The following values are all machine-learning estimates of the named functional's results, rather than calculations or measurements. Some random noise has been added.

The ML-estimated HSE06 hybrid DFT prediction for the binding energy (positive if they attract) (between neutral defects) of interstitial C adjacent to H at a substitutional site in Ge is 3.1 eV.
We consider Rh (111) deposited over an amount of B equivalent to 2/3 ML on LaPO4 (010) (monazite type) (remark: not checked against measurements), for which the ML-estimated r2SCAN meta-GGA interfacial work of separation is about 0.3 J/m2.
Modelling substitutional B on the Si site in the interfacial region of Re/Si (111) (remark: an idealized interface) with ML-estimated r2SCAN meta-GGA, one finds that the segregation energy (minimum dopant energy over interface sites minus its energy within the semiconductor) is -0.76 eV.
For the minimum segregation energy (interface minus semiconductor interior, at the most favourable site) of a single B interstitial at the Zr5Ge3/Si (001) interface (remark: an idealized interface), ML-estimated r2SCAN meta-GGA yields -3.98 eV.
Note on the TiN (001)/TiSi2 (001) (C49 structure) interface after the addition of O at 12.7 atoms per nm² (remark: this method has passed no lab check, and failed one on pairs that react): work of adhesion (energy per area to part the interface into relaxed surfaces, leaving the impurity where the energy is lower) with ML-estimated r²SCAN+rVV10 is 1.7 J/m2.
In the ML-estimated r²SCAN+rVV10 description of In (101) on TiSi (001) (FeB type) with N at an areal density of 13.6 nm^-2 between them (remark: this method has passed no lab check, and failed one on pairs that react), the interfacial work of separation (both surfaces relaxed, impurity retained by the one that binds it more strongly) is 0.8 J/m2.
What does ML-estimated HSE06 hybrid DFT give for the Eb (isolated defects minus complex) for neutral pair from neutral constituents of the Mo_i-Zr_Si complex in diamond cubic Si? 1.7 eV.
ML-estimated HSE06 hybrid DFT | Br_O–Zn_i in ordered Hf0.5Zr0.5O2 (Pc, no. 7, an ordered alloy) | association energy (neutral pair from neutral constituents, positive if bound) | -0.5 eV
The value we adopt for the ML-estimated r2SCAN meta-GGA segregation energy (best interface site versus semiconductor bulk, negative values favour pile-up) of the Ag_i defect in the interfacial region of ZrGe (FeB type)/Si (111) (remark: an idealized interface) is -1.6 eV.
When the Pb (111)-on-HfGeO4 (112) (scheelite type) interface carrying Cl at 11.7 atoms per nm² (remark: this method failed a lab check: a work of adhesion's change between two substrates) is treated with ML-estimated r²SCAN+rVV10, the relaxed separation energy per unit area is 1.0 J/m2.
For a system consisting of the vacancy-centred ZnGa3V cluster in diamond cubic Si (Fd-3m), the ML-estimated HSE06 hybrid DFT full dissociation energy (cost of separating the cluster into a vacancy and individual dopants, all neutral) is 5.4 eV.
What does ML-estimated HSE06 hybrid DFT give for the pair binding energy for neutral defects (positive = bound) of Hf on Be's site next to interstitial Na in wurtzite BeO (P63mc)? 0.0 eV.
